crystal; method; remark; result
Pt3Sn (111) in contact with corundum-structured Al2O3 (0001); ML-r²SCAN+rVV10 with HSE06 band edges; -; n-type Schottky barrier height 5.59 eV
interface between Ni3Ti and amorphous HfO2, interfacial oxygen 4.5 nm⁻²; ML-r²SCAN; "a learned potential made the glass; this method failed a lab check"; Φ_m,eff 4.38 eV